Neural-network predictions for real and hypothetical materials

* hexagonal Al₅C₃N(0001) covered by monoclinic TaAs₂(20-1): ML-r2SCAN+rVV10 (remark: this method failed a lab check) work per unit area to separate the interface into two free surfaces 0.8 J/m2
* cubic PbS(110) covered by tetragonal Sn(100), fit 3: ML-r2SCAN+rVV10 (remark: this method failed a lab check) work per unit area to separate the interface into two free surfaces 0.6 J/m2
* Pnma CaTiO3(010) on R-3m GeSb2Te4(0001): ML-r2SCAN+rVV10 (remark: this method failed a lab check) work per unit area to separate the interface into two free surfaces 0.4 J/m2
* monoclinic Ga₂O₃(100) covered by fergusonite GdNbO₄(010): ML-r2SCAN+rVV10 (remark: this method failed a lab check) work per unit area to separate the interface into two free surfaces 1.2 J/m2
* monoclinic LuNbO₄(010) covered by cubic BP(110): ML-r2SCAN+rVV10 (remark: this method failed a lab check) work per unit area to separate the interface into two free surfaces 0.7 J/m2
* spinel MgIn₂S₄(100) covered by cubic Ca(100): ML-r2SCAN+rVV10 (remark: this method failed a lab check) work per unit area to separate the interface into two free surfaces 3.0 J/m2
* tetragonal PtS(112) covered by orthorhombic antiperovskite Sr₃SiO(010): ML-r2SCAN+rVV10 (remark: this method failed a lab check) work per unit area to separate the interface into two free surfaces 2.1 J/m2
* tetragonal YSi₂(101) covered by cubic YPd₃(100): ML-r2SCAN+rVV10 (remark: this method failed a lab check) work per unit area to separate the interface into two free surfaces 3.9 J/m2
* I-4 ZnAl2Te4(100) on P-43m Cu3NbS4(110): ML-r2SCAN+rVV10 (remark: this method failed a lab check) work per unit area to separate the interface into two free surfaces 0.4 J/m2
* Ama2 Sr2SnS4(010) on Pn-3m Cu2O(110): ML-r2SCAN+rVV10 (remark: this method failed a lab check) work per unit area to separate the interface into two free surfaces 1.3 J/m2
* rhombohedral Bi₂Se₃(0001) covered by hexagonal WS₂(0001): ML-r2SCAN+rVV10 (remark: this method failed a lab check) work per unit area to separate the interface into two free surfaces 0.3 J/m2
* P21/c MoO2(010) on I-42d CaGeN2(101): ML-r2SCAN+rVV10 (remark: this method failed a lab check) work per unit area to separate the interface into two free surfaces 1.6 J/m2
* tetragonal Zr₃GeO₈(103) covered by C15 ZrW₂(111): ML-r2SCAN+rVV10 (remark: this method failed a lab check) work per unit area to separate the interface into two free surfaces 3.4 J/m2
* Pm-3m RuAl(100) on P63/mmc MoSe2(0001): ML-r2SCAN+rVV10 (remark: this method failed a lab check) work per unit area to separate the interface into two free surfaces 2.0 J/m2
* cubic PbS(100) covered by bcc Cr(100): ML-r2SCAN+rVV10 (remark: this method failed a lab check) work per unit area to separate the interface into two free surfaces 1.9 J/m2
* P41212 Ti5Si4(001) on P63/mmc Ti2AlC(0001): ML-r2SCAN+rVV10 (remark: this method failed a lab check) work per unit area to separate the interface into two free surfaces 4.1 J/m2
* cubic AlP(110) covered by cubic Rb₂SnCl₆(110): ML-r2SCAN+rVV10 (remark: this method failed a lab check) work per unit area to separate the interface into two free surfaces 0.5 J/m2
* trigonal MgI₂(0001) covered by cubic NiAl(110): ML-r2SCAN+rVV10 (remark: this method failed a lab check) work per unit area to separate the interface into two free surfaces 0.3 J/m2
* cuprite Cu₂O(110) covered by PbFCl-type NdSF(001): ML-r2SCAN+rVV10 (remark: this method failed a lab check) work per unit area to separate the interface into two free surfaces 1.0 J/m2
* F-43m CdTe(100) on P63mc GaN(11-20), fit 4: ML-r2SCAN+rVV10 (remark: this method failed a lab check) work per unit area to separate the interface into two free surfaces 0.8 J/m2
* F-43m YNiSb(110) on P-4m2 AlInP2(100) [zincblende (110)]: ML-r2SCAN+rVV10 (remark: this method failed a lab check) work per unit area to separate the interface into two free surfaces 1.6 J/m2
* rhombohedral CrGeTe₃(0001) covered by monoclinic NbAs₂(001): ML-r2SCAN+rVV10 (remark: this method failed a lab check) work per unit area to separate the interface into two free surfaces 1.3 J/m2
* Cmc21 SrBi2Ta2O9(100) on C2221 SrNb2O6(021): ML-r2SCAN+rVV10 (remark: this method failed a lab check) work per unit area to separate the interface into two free surfaces 1.2 J/m2
* P63/mmc InGaO3(11-20) on I41/a CaMoO4(001), fit 3: ML-r2SCAN+rVV10 (remark: this method failed a lab check) work per unit area to separate the interface into two free surfaces 1.0 J/m2
* cubic PtAl(100) covered by cubic CaO(100): ML-r2SCAN+rVV10 (remark: this method failed a lab check) work per unit area to separate the interface into two free surfaces 1.3 J/m2
* cubic NaBr(100) covered by orthorhombic HfSi(210): ML-r2SCAN+rVV10 (remark: this method failed a lab check) work per unit area to separate the interface into two free surfaces 0.5 J/m2
* ErHfSb(110) [F-43m] covered by hexagonal CuScO₂(10-10): ML-r2SCAN+rVV10 (remark: this method failed a lab check) work per unit area to separate the interface into two free surfaces 2.0 J/m2
* hexagonal MoN(10-10) covered by tetragonal Ta₂Ni(211), fit 2: ML-r2SCAN+rVV10 (remark: this method failed a lab check) work per unit area to separate the interface into two free surfaces 4.7 J/m2
* P63/mmc NiAs(10-11) on I-42m Cu2WS4(001): ML-r2SCAN+rVV10 (remark: this method failed a lab check) work per unit area to separate the interface into two free surfaces 0.7 J/m2
* tetragonal K₂MgH₄(001) covered by orthorhombic AuSn₄(010): ML-r2SCAN+rVV10 (remark: this method failed a lab check) work per unit area to separate the interface into two free surfaces 0.4 J/m2
* P-4m2 InGaP2(100) [zincblende (110)] on Fm-3m Ba2MgWO6(100): ML-r2SCAN+rVV10 (remark: this method failed a lab check) work per unit area to separate the interface into two free surfaces 0.8 J/m2
* zircon-type ZrSiO₄(110) covered by hexagonal Mg(0001): ML-r2SCAN+rVV10 (remark: this method failed a lab check) work per unit area to separate the interface into two free surfaces 0.8 J/m2